olivine-type magnesium thioaluminate, C_S, in the growth that favours it most
functional: ML-r2SCAN with HSE06 band edges
remark: further charges may be stable
defect formation energy at the valence band maximum (q = +1): 2.37 eV

Ag₂Al₂Se₃Te (space group C2), V_Se, in the growth that favours it most
functional: ML-r2SCAN with HSE06 band edges
remark: further charges may be stable
defect formation energy at the valence band maximum (q = +1): 1.88 eV

silicon carbide (space group F-43m), Y_Si, in the growth that favours it most
functional: ML-r2SCAN with HSE06 band edges
remark: further charges may be stable
defect formation energy at the valence band maximum (q = +1): 4.67 eV

Na₃AgO₂ (space group Ibam), F_O, in the growth that favours it most
functional: ML-r2SCAN with HSE06 band edges
remark: further charges may be stable
defect formation energy at the valence band maximum (q = +1): 0.68 eV

Lu2O3 (space group Ia-3), interstitial H, in the growth that favours it most
functional: ML-r2SCAN with HSE06 band edges
remark: further charges may be stable
defect formation energy at the valence band maximum (q = +1): -1.72 eV

CaCuP (space group P6₃/mmc), Cuᵢ, in the growth that favours it most
functional: ML-r2SCAN with HSE06 band edges
remark: further charges may be stable
defect formation energy at the valence band maximum (q = +1): 2.51 eV

Sr₂GeSe₄ (space group Ama2), Sb_Ge, in the growth that favours it most
functional: ML-r2SCAN+rVV10 with HSE06 band edges
remark: further charges may be stable
defect formation energy at the valence band maximum (q = +1): -0.51 eV

ordered ZnSe₀.₅S₀.₅ (space group P-4m2), Al_Zn, in the growth that favours it most
functional: ML-r2SCAN with HSE06 band edges
remark: further charges may be stable
defect formation energy at the valence band maximum (q = +1): -1.61 eV

perovskite bismuth indate (space group Pna2₁), Pt_O, in the growth that favours it most
functional: ML-r2SCAN with HSE06 band edges
remark: further charges may be stable
defect formation energy at the valence band maximum (q = +1): 2.14 eV

HgZn3Se4 (space group Pmn21), interstitial H, in the growth that favours it most
functional: ML-r2SCAN+rVV10 with HSE06 band edges
remark: further charges may be stable
defect formation energy at the valence band maximum (q = +1): 0.71 eV

Ga₂AlN₃ (space group I-4m2), Nᵢ, in the growth that favours it most
functional: ML-r2SCAN+rVV10 with HSE06 band edges
remark: further charges may be stable
defect formation energy at the valence band maximum (q = +1): 3.70 eV

Nd₆TeO₁₂ (space group R-3), Oᵢ, in the growth that favours it most
functional: ML-r2SCAN with HSE06 band edges
remark: further charges may be stable
defect formation energy at the valence band maximum (q = +1): 1.32 eV

BiErS (space group P2₁3), Cl_S, in the growth that favours it most
functional: ML-r2SCAN with HSE06 band edges
remark: further charges may be stable
defect formation energy at the valence band maximum (q = +1): 0.26 eV

CaMgZr₂O₆ (space group C2/c), Ca_Mg, in the growth that favours it most
functional: ML-r2SCAN with HSE06 band edges
remark: further charges may be stable
defect formation energy at the valence band maximum (q = +1): -0.36 eV

Ca₂Ge₃O₈ (space group C2/m), N_O, in the growth that favours it most
functional: ML-r2SCAN with HSE06 band edges
remark: further charges may be stable
defect formation energy at the valence band maximum (q = +1): 2.24 eV

Rb₅Ta₂Nb₃O₁₅ (space group C2/m), W_Nb, in the growth that favours it most
functional: ML-r2SCAN with HSE06 band edges
remark: further charges may be stable
defect formation energy at the valence band maximum (q = +1): -3.42 eV

germanium diphosphide (space group Pbam), B_P, in the growth that favours it most
functional: ML-r2SCAN+rVV10 with HSE06 band edges
remark: further charges may be stable
defect formation energy at the valence band maximum (q = +1): 2.12 eV

ordered Al₀.₈₇₅Ga₀.₁₂₅P (space group F-43m), Pᵢ, in the growth that favours it most
functional: ML-r2SCAN+rVV10 with HSE06 band edges
remark: further charges may be stable
defect formation energy at the valence band maximum (q = +1): 2.21 eV

copper indium sulfide (space group P-4m2), Hᵢ, in the growth that favours it most
functional: ML-r2SCAN with HSE06 band edges
remark: further charges may be stable
defect formation energy at the valence band maximum (q = +1): 0.81 eV

GePS₃ (space group P2₁/c), Pᵢ, in the growth that favours it most
functional: ML-r2SCAN+rVV10 with HSE06 band edges
remark: further charges may be stable
defect formation energy at the valence band maximum (q = +1): 0.80 eV

BaNaSrP₅ (space group P4₂/mnm), Hᵢ, in the growth that favours it most
functional: ML-r2SCAN+rVV10 with HSE06 band edges
remark: further charges may be stable
defect formation energy at the valence band maximum (q = +1): 0.37 eV

lanthanum arsenide (space group F-43m), As_La, in the growth that favours it most
functional: ML-r2SCAN with HSE06 band edges
remark: further charges may be stable
defect formation energy at the valence band maximum (q = +1): 1.72 eV

FrBrCl₂ (space group R-3m), S_Cl, in the growth that favours it most
functional: ML-r2SCAN+rVV10 with HSE06 band edges
remark: further charges may be stable
defect formation energy at the valence band maximum (q = +1): 0.78 eV

CaLaAlHfO₆ (space group P2₁), Te_O, in the growth that favours it most
functional: ML-r2SCAN with HSE06 band edges
remark: further charges may be stable
defect formation energy at the valence band maximum (q = +1): 2.09 eV

AgZn₂InTe₄ (space group I-42m), Ca_Zn, in the growth that favours it most
functional: ML-r2SCAN+rVV10 with HSE06 band edges
remark: further charges may be stable
defect formation energy at the valence band maximum (q = +1): 1.45 eV

germanium diselenide (space group P2₁/c), Geᵢ, in the growth that favours it most
functional: ML-r2SCAN+rVV10 with HSE06 band edges
remark: further charges may be stable
defect formation energy at the valence band maximum (q = +1): 0.83 eV

Zn3NF3 (space group Pm-3m), interstitial Zn, in the growth that favours it most
functional: ML-r2SCAN with HSE06 band edges
remark: further charges may be stable
defect formation energy at the valence band maximum (q = +1): 1.44 eV

LiCd₄Ga₄Ag₃S₁₂ (space group Cm), V_Ga, in the growth that favours it most
functional: ML-r2SCAN+rVV10 with HSE06 band edges
remark: further charges may be stable
defect formation energy at the valence band maximum (q = +1): 1.55 eV

bismuth sulfide (space group Pnma), N_S, in the growth that favours it most
functional: ML-r2SCAN+rVV10 with HSE06 band edges
remark: further charges may be stable
defect formation energy at the valence band maximum (q = +1): 2.32 eV

Sr3HfF10 (space group Cmcm), interstitial Hf, in the growth that favours it most
functional: ML-r2SCAN with HSE06 band edges
remark: further charges may be stable
defect formation energy at the valence band maximum (q = +1): -2.06 eV

Ga₄SnO₇ (space group Pmn2₁), Sb_Sn, in the growth that favours it most
functional: ML-r2SCAN with HSE06 band edges
remark: further charges may be stable
defect formation energy at the valence band maximum (q = +1): -1.10 eV

ordered Mg₀.₅Zn₀.₅O (space group P3m1), Co_Mg, in the growth that favours it most
functional: ML-r2SCAN with HSE06 band edges
remark: further charges may be stable
defect formation energy at the valence band maximum (q = +1): -1.46 eV